Approximate values: calculated results with some random noise added.

Going by approximate HSE06, the band offset shift (AlAs − GaAs) for O substituting for As at the AlAs/GaAs(001) heterointerface (1.56×10¹⁴ cm⁻²) (remark: a nearly equal site gives another shift) should be about 0.04 eV.
The entry for P substituting for As at the Al0.25Ga0.75As/GaAs(001) heterointerface (1.56×10¹⁴ cm⁻²) records the approximate r2SCAN band offset shift (Al0.25Ga0.75As − GaAs) as 0.0 eV.
The approximate HSE06 value of the band offset shift (In0.5Al0.5P − In0.5Ga0.5P) for boron incorporated on aluminum, gallium or indium sites at the interface between In0.5Al0.5P and the In0.5Ga0.5P(001) substrate (1.55×10¹⁴ cm⁻²) is 0.01 eV.
The approximate r2SCAN result for the band offset shift (AlAs − GaAs) of interfacial In occupying Al or Ga lattice sites in the AlAs/GaAs(001) heterostructure (0.78×10¹⁴ cm⁻²) is about 0.0 eV.
Approximate HSE06 puts the band offset shift (Si0.5Ge0.5 − Si) for Sn substituting for Ge or Si at the Si0.5Ge0.5/Si(111) heterointerface (1.95×10¹⁴ cm⁻²) (remark: the alloy is an ordered stand-in) at -0.05 eV.
The approximate r2SCAN functional places the band offset shift (Si0.5Ge0.5 − Si) for Pb in place of Ge or Si at the interface of Si0.5Ge0.5 on Si(001) (0.84×10¹⁴ per cm²) (remark: the alloy is an ordered stand-in) at about 0.0 eV.
The value we adopt for the approximate r2SCAN band offset shift (In0.5Al0.5P − In0.5Ga0.5P) of scandium incorporated on aluminum, gallium or indium sites at the interface between In0.5Al0.5P and the In0.5Ga0.5P(001) substrate (1.55×10¹⁴ cm⁻²) is 0.02 eV.
For the band offset shift (In0.5Al0.5As − In0.5Ga0.5As) for boron incorporated on aluminum, gallium or indium sites at the interface between In0.5Al0.5As and the In0.5Ga0.5As(001) substrate (0.72×10¹⁴ cm⁻²), the approximate r2SCAN value is about 0.0 eV.
This section concerns Fe in place of Ga or In at the interface of In0.5Ga0.5P on GaAs(001) (1.56×10¹⁴ per cm²), whose band offset shift (In0.5Ga0.5P − GaAs) in approximate r2SCAN is 0.03 eV.
